Estimates from a network trained on simulations for possibly hypothetical materials:

compound & symmetry & case & theory & remark & result \\
\hline
NiIr3 & Pmmm & (111) surface & ML-r2SCAN & - & workfunction 5.32 eV \\
monoclinic CsCuTiSe3 & P21/m & - & ML-r2SCAN & - & bulk modulus K 32.9 GPa \\
Pt4GaAl & Amm2 & (104) surface & ML-r2SCAN & - & surface energy σ 1.54 J m-2 \\
Si25.4Y5.8Ge3.1O65.7 glass & - & - & ML-r2SCAN+rVV10 & a learned potential made the glass & mass per unit volume 2.90 g/cm³ \\
orthorhombic Sm3RuO7 & Amm2 & - & ML-r2SCAN & without LO-TO splitting & ω_max(Γ) 767 1/cm \\
R-3m PtTe(0001) on P63mc AlN(0001)A, fit 2 & - & - & ML-r2SCAN+rVV10 with HSE06 band edges & this method failed a lab check & electron Schottky barrier 2.63 eV \\
hexagonal LaAu2Hg3 & P6/mmm & - & ML-r2SCAN & - & predicted E_g 0.00 eV \\
(0001) hexagonal SrHf2N3 surface & P63/mmc & - & ML-r2SCAN & - & surface energy σ 1.07 J m-2 \\
orthorhombic Nb2O3Br3 & Amm2 & - & ML-HSEsol & - & predicted E_g 1.43 eV \\
orthorhombic Rb2BeHgCl6 & Pba2 & vacancy on the Rb sublattice (V_Rb) & ML-r2SCAN+rVV10 with HSE06 band edges & further charges may be stable & (0/-1) charge transition level above the VBM 1.28 eV \\
hexagonal Sr3In3AsS10 & P63 & - & ML-G0W0 with spin-orbit coupling & - & predicted E_g 2.96 eV \\
monoclinic LaMoO4Cl & Pc & - & ML-r2SCAN & - & electron band mass 3.3 m_0 \\
MoSSe monolayer (Se side down) contacted by As (01-12) & - & - & ML-r2SCAN+rVV10 & - & unrelaxed interfacial cleavage energy 0.38 J m-2 \\
tetragonal Cs2K4Zn2O5 & P42/mnm & - & ML-r2SCAN & without LO-TO splitting & ω_max(Γ) 585 1/cm \\
KFeSi12Se9S5 & Pbcm & (211) surface, from the bulk band edges & ML-HSE06 & - & ionization potential (IP) 5.59 eV \\
Te (10-10)/In2Ge2O7 (010) interface & - & - & ML-r2SCAN+rVV10 & this method failed a lab check & work per unit area to separate the interface into two free surfaces 0.54 J m-2 \\
MgS3O9 & Cc & - & ML-r2SCAN+U & - & formation energy per atom -1.59 eV/atom \\
GeTeSe glass (atomic ratio Ge:Te:Se = 25:62:13) & - & - & ML-r2SCAN+D3 & a learned potential made the glass & predicted band gap excluding tail states 1.01 eV \\
monoclinic V2O5 & C2/m & vanadium-site Si (Si_V) & ML-r2SCAN+rVV10 with HSE06 band edges & further charges may be stable & (0/-1) charge transition level above the VBM 1.89 eV \\
TiZn3 on Si (110), with Ca segregation & - & - & ML-r2SCAN & - & interface energy per unit area 0.37 J m-2 \\
non-crystalline GaTaNi (atomic ratio Ga:Ta:Ni = 53:42:5) & - & - & ML-r2SCAN & a learned potential made the glass & mass per unit volume 11.70 g/cm³ \\
ScSbTe & Pnma & (100) surface & ML-r2SCAN & - & ΔE_S* (r2SCAN) -0.67 eV \\
triclinic Zn8(NH2)8ClF7 & P1 & - & ML-r2SCAN & - & high-frequency dielectric constant ε_∞ (r2SCAN) 2.38 \\
orthorhombic Sc4SiIn2Ru & Pbam & - & ML-r2SCAN+rVV10 & - & G-modulus 47.0 GPa \\